Surrogate-model predictions for materials that may not exist (not first-principles results)

| crystal | space group | functional | interband ε2 (3 eV) |
|---|---|---|---|
| hexagonal Sc$_{6}$PtSi$_{2}$ | #189 | ML-DFT (r2SCAN) | 11.2 |
| monoclinic MgZr$_{6}$Zn$_{4}$In | #10 | ML-DFT (r2SCAN) | 15.4 |
| ErFe2Sn2 | P3m1, No. 156 | ML-DFT (r2SCAN) | 12.3 |
| ScAu2Zn3 | Cmcm | ML-DFT (r2SCAN) | 14.6 |
| orthorhombic Y$_{2}$Au$_{4}$Pd$_{3}$ | #64 | ML-DFT (r2SCAN) | 11.9 |
| orthorhombic KLiSn$_{5}$Te$_{3}$IrSe$_{8}$ | #63 | ML-DFT (r2SCAN) | 12.2 |
| monoclinic LaNiAl | #12 | ML-DFT (r2SCAN) | 13.7 |
| cubic Zr$_{3}$Mn$_{8}$MoIr$_{9}$Pt$_{3}$ | #195 | ML-DFT (r2SCAN) | 22.6 |
| tetragonal La$_{2}$MgBi$_{2}$ | #127 | ML-DFT (r2SCAN) | 15.9 |
| rhombohedral AgAuSn$_{6}$ | #148 | ML-DFT (r2SCAN) | 8.4 |
| Ba2Au6Ca3 | P-62m | ML-DFT (r2SCAN) | 5.75 |
| monoclinic La$_{4}$CuBi$_{4}$Sb$_{8}$Pd$_{2}$Rh$_{2}$ | #8 | ML-r²SCAN+rVV10 | 15.2 |
| monoclinic Zn$_{2}$InGa$_{2}$Ge$_{7}$S$_{16}$ | #5 | ML-DFT (r2SCAN) | 3.97 |
| La4AsCoS2 | P2/m | ML-r²SCAN+rVV10 | 8.3 |
| In4Co9Rh3 | Cmm2 | ML-DFT (r2SCAN) | 12.6 |
| Sr3Zn3CoSn6Pt3 | Cmcm | ML-DFT (r2SCAN) | 12.2 |